Crystal & Functional & Φ(film) − Φ(substrate) [eV] \\
\hline
AlB2-type ThNi₂(0001) covered by NaCl-type HoAs(100) & ML-r²SCAN+rVV10 & -0.77 \\
cubic ScPt₃(110) covered by rhombohedral Ni₃Se₂(101̄1) & ML-r²SCAN+rVV10 & -0.12 \\
L21 Co₂MnGe(110) covered by cubic RuAl(110) & ML-r²SCAN+rVV10 & 0.12 \\
Pm-3m Ni3Si(110) on P-62m TaN(11-20) & ML-r²SCAN+rVV10 & -1.53 \\
tetragonal MoSi₂(001) covered by tetragonal MnAl(001) & ML-r²SCAN+rVV10 & -0.66 \\
Fm-3m Pd(111) on Pm-3m NiAl(110) & ML-r²SCAN+rVV10 & 0.39 \\
hexagonal TiSe(101̄0) covered by body-centered tetragonal In(101), fit 2 & ML-r²SCAN+rVV10 & 0.04 \\
orthorhombic Pd₇Se₄(010) covered by cubic TiN(100) & ML-r²SCAN+rVV10 & -2.13 \\
hexagonal Tc(0001) covered by 1T-PdTe₂(0001) & ML-r²SCAN+rVV10 & 0.02 \\
hexagonal TaB₂(101̄1) covered by cubic SrMg(111) & ML-r²SCAN+rVV10 & -1.52 \\
hexagonal Dy(0001) covered by cubic Pd₁₃Te₃(100) & ML-r²SCAN+rVV10 & 1.38 \\
cubic Ir(110) covered by fcc Pt(110) & ML-r²SCAN+rVV10 & 0.45 \\
tetragonal MoO₂(001) covered by cubic HfN(100) & ML-r²SCAN+rVV10 & -2.09 \\
B2 TiRe(110) covered by body-centered tetragonal In(110) & ML-r²SCAN+rVV10 & -0.70 \\
delafossite PtCoO₂(011̄2) covered by tetragonal TiAl₃(112) & ML-r²SCAN+rVV10 & -0.85 \\
hexagonal V₂AlC(0001) covered by rutile RuO₂(100) & ML-r²SCAN+rVV10 & 0.91 \\
cubic TiC(100) covered by WC-type MoP(101̄0) & ML-r²SCAN+rVV10 & 0.76 \\
cubic Pd₁₆S₇(110) covered by tetragonal Mn₂Au(103) & ML-r²SCAN+rVV10 & -0.43 \\
R-3m PtTe(0001) on Fm-3m Au(111) & ML-r²SCAN+rVV10 & -0.48 \\
MAX-phase V₂GaC(0001) covered by C15 LuIr₂(111) & ML-r²SCAN+rVV10 & -0.23 \\
Fm-3m VN(100) on Fm-3m Ir2P(100), fit 3 & ML-r²SCAN+rVV10 & -1.38 \\
MAX-phase Ti₂GaN(0001) covered by orthorhombic YSi(111) & ML-r²SCAN+rVV10 & -1.20 \\
cubic FeNi₃(100) covered by antiperovskite Ti₃InN(100) & ML-r²SCAN+rVV10 & -1.08 \\
hexagonal Nb₂GaC(0001) covered by orthorhombic TaNi₃(001) & ML-r²SCAN+rVV10 & 0.20 \\